Estimated by a model fitted to DFT

Compound; Symmetry; System; Method; Remark; Result
fluorite CeO2; -; nearest-neighbor pair of substitutional strontium on the cerium sublattice and a Li_Ce substitution; ML-HSE06; shallow levels aren't counted; distance of the -4/-5 level below the conduction band 1.6 eV
beta-Si3N4; P63/m; Ca substituting for Si beside C at a Si site; ML-HSE06; shallow levels aren't counted; depth of the -1/-2 level below the CBM 3.59 eV
wurtzite BeO; -; Be at an interstitial site and Ga substituting for Be on neighbouring sites; ML-HSE06; shallow levels aren't counted; +3/+1 transition level relative to the CBM (downward) 5.06 eV
monoclinic ZrO2; P21/c; substitutional Sb on the Zr site paired with a single C atom replacing Zr at nearest-neighbour distance; ML-predicted HSE06; shallow levels aren't counted; -3/-5 level below the conduction band minimum 0.29 eV
cubic Y2O3; -; nearest-neighbor pair of interstitial carbon and titanium in place of one yttrium atom; ML-HSE06; shallow levels aren't counted; transition level below conduction band (+5/+3) 3.75 eV
α-quartz SiO2; -; substitutional Ga on the O site immediately neighbouring substitutional Fe on the Si site; ML-predicted HSE06; shallow levels aren't counted; charge transition level (+1/0) below the conduction band minimum 4.45 eV
silicon; -; interstitial Co next to interstitial O; ML-predicted HSE06; shallow levels aren't counted; depth of the +1/0 level below the CBM 0.03 eV
4H-SiC; P63mc; Te_Si-O_i pair; estimated HSE06; shallow levels aren't counted; energy of the +2/0 transition below the conduction band bottom 1.7 eV
3C-GaP; -; complex of beryllium on the gallium site and rhenium at a gallium site; surrogate HSE06; shallow levels aren't counted; transition level below conduction band (0/-1) 0.93 eV
zinc-blende InP; -; complex of substitutional carbon on the phosphorus sublattice and interstitial nickel; surrogate HSE06; shallow levels aren't counted; transition level below conduction band (0/-1) 0.57 eV
rhombohedral LaAlO3; -; As-on-La substitution directly beside the La monovacancy; ML-estimated HSE06; shallow levels aren't counted; depth of the -1/-3 level below the CBM 2.51 eV
InGaZnO4; P2/m; extra, interstitial O atom beside a Zn_Ga substitution, an ordered alloy; ML-HSE06; shallow levels aren't counted; ε(0/-1) measured down from the conduction band edge 1.58 eV